Estimated by a model fitted to DFT

Within ML-HSE06 hybrid DFT, Sn on Al's site next to interstitial O in alpha-Al2O3 in R-3c (remark: shallow levels aren't counted) is found to have a transition level above valence band (-1/-3) of 6.43 eV.